Predictions of a model fitted to DFT for known or invented materials.

formula & space group & method & modulus of elasticity in shear [GPa] \\
\hline
Hf1 Sb2 Sn2 & P6_3/mmc, No. 194 & ML-r²SCAN+rVV10 & 28.2 \\
Bi9 O16 Rb4 & Fmm2, No. 42 & ML-r²SCAN & 18.3 \\
Cs14H10C17N20 & R3m, No. 160 & ML-r²SCAN & 5.1 \\
Li3YCdMo3 & C2/m & ML-r²SCAN & 29.2 \\